Estimates from a network trained on simulations for known or invented materials (not calculations):

* tetragonal Mn15GaAgPt9 in P4mm, no. 99: ML-r2SCAN volume-normalized absorption cross section of a small nanosphere in water (700–1350 nm) 3.9 μm²/μm³
* tetragonal Ni7AlCo2As2 in I4/mmm, no. 139: ML-r2SCAN volume-normalized absorption cross section of a small nanosphere in water (700–1350 nm) 3.3 μm²/μm³
* monoclinic Y5Be9Hg6P10 in C2/m, no. 12: ML-r2SCAN volume-normalized absorption cross section of a small nanosphere in water (700–1350 nm) 6.7 μm²/μm³
* orthorhombic BaTe2CuS4 in Cmcm, no. 63: ML-r²SCAN+rVV10 volume-normalized absorption cross section of a small nanosphere in water (700–1350 nm) 6.9 μm²/μm³
* hexagonal TiCo6Sn6 in P6/mmm, no. 191: ML-r2SCAN volume-normalized absorption cross section of a small nanosphere in water (700–1350 nm) 4.8 μm²/μm³
* rhombohedral Y8As3SeP4 in R-3m, no. 166: ML-r2SCAN volume-normalized absorption cross section of a small nanosphere in water (700–1350 nm) 4.7 μm²/μm³
* YAgGa2 in R-3m: ML-r2SCAN volume-normalized absorption cross section of a small nanosphere in water (700–1350 nm) 5.1 μm²/μm³
* Zr4Ni4Sn3Sb in P-43m: ML-r²SCAN+rVV10 volume-normalized absorption cross section of a small nanosphere in water (700–1350 nm) 2.4 μm²/μm³
* Sc2NbGa8 in P4/mmm: ML-r2SCAN volume-normalized absorption cross section of a small nanosphere in water (700–1350 nm) 4.6 μm²/μm³
* tetragonal Ir2ScP in P4/mmm, no. 123: ML-r2SCAN volume-normalized absorption cross section of a small nanosphere in water (700–1350 nm) 4.8 μm²/μm³
* tetragonal La2IrTeC in P4/mmm, no. 123: ML-r2SCAN volume-normalized absorption cross section of a small nanosphere in water (700–1350 nm) 7.6 μm²/μm³
* orthorhombic Zr2RhPd in Amm2, no. 38: ML-r2SCAN volume-normalized absorption cross section of a small nanosphere in water (700–1350 nm) 5.3 μm²/μm³
* tetragonal AlRh2Ga2 in P4/nmm, no. 129: ML-r2SCAN volume-normalized absorption cross section of a small nanosphere in water (700–1350 nm) 6.5 μm²/μm³
* orthorhombic Rh2In2Ga in Immm, no. 71: ML-r2SCAN volume-normalized absorption cross section of a small nanosphere in water (700–1350 nm) 7.0 μm²/μm³
* orthorhombic Mg2LaSi in Pmn21, no. 31: ML-r2SCAN volume-normalized absorption cross section of a small nanosphere in water (700–1350 nm) 4.5 μm²/μm³
* Mn4Zn2Ni3Sn2Ge2 in P1: ML-r2SCAN volume-normalized absorption cross section of a small nanosphere in water (700–1350 nm) 5.4 μm²/μm³
* Sc6GaAs2Mn3 in C2/m: ML-r2SCAN volume-normalized absorption cross section of a small nanosphere in water (700–1350 nm) 6.5 μm²/μm³
* monoclinic PdCu2Au8 in C2/m, no. 12: ML-r2SCAN volume-normalized absorption cross section of a small nanosphere in water (700–1350 nm) 3.3 μm²/μm³
* Ca3Mg in P63/mmc: ML-r2SCAN volume-normalized absorption cross section of a small nanosphere in water (700–1350 nm) 4.8 μm²/μm³
* La2AuPd3 in Ibam: ML-r2SCAN volume-normalized absorption cross section of a small nanosphere in water (700–1350 nm) 6.5 μm²/μm³
* trigonal SrCdPd2Si2 in P-3m1, no. 164: ML-r2SCAN volume-normalized absorption cross section of a small nanosphere in water (700–1350 nm) 4.3 μm²/μm³
* orthorhombic Ca2CuIn3 in Fmmm, no. 69: ML-r2SCAN volume-normalized absorption cross section of a small nanosphere in water (700–1350 nm) 4.9 μm²/μm³
* rhombohedral Ba2Ga2FeNi2Au in R3m, no. 160: ML-r2SCAN volume-normalized absorption cross section of a small nanosphere in water (700–1350 nm) 6.2 μm²/μm³
* Ti2RhPd6 in C2/m: ML-r²SCAN+rVV10 volume-normalized absorption cross section of a small nanosphere in water (700–1350 nm) 3.3 μm²/μm³
* tetragonal Ca4Mg3Sn6Rh2Au in I-4, no. 82: ML-r2SCAN volume-normalized absorption cross section of a small nanosphere in water (700–1350 nm) 7.1 μm²/μm³
* monoclinic Co5Ge2 in C2/m, no. 12: ML-r2SCAN volume-normalized absorption cross section of a small nanosphere in water (700–1350 nm) 5.1 μm²/μm³
* tetragonal TiTaPdCu in P4mm, no. 99: ML-r2SCAN volume-normalized absorption cross section of a small nanosphere in water (700–1350 nm) 4.0 μm²/μm³
* orthorhombic Y2Ag in Pnma, no. 62: ML-r2SCAN volume-normalized absorption cross section of a small nanosphere in water (700–1350 nm) 6.2 μm²/μm³
* trigonal RbY3Si8 in P-3m1, no. 164: ML-r2SCAN volume-normalized absorption cross section of a small nanosphere in water (700–1350 nm) 5.4 μm²/μm³
* Ca4La3Zn19Au3 in C2/m: ML-r2SCAN volume-normalized absorption cross section of a small nanosphere in water (700–1350 nm) 4.0 μm²/μm³
* tetragonal CuAgAl2 in P4/mmm, no. 123: ML-r2SCAN volume-normalized absorption cross section of a small nanosphere in water (700–1350 nm) 2.2 μm²/μm³
* monoclinic LaCd3 in C2/m, no. 12: ML-r2SCAN volume-normalized absorption cross section of a small nanosphere in water (700–1350 nm) 5.1 μm²/μm³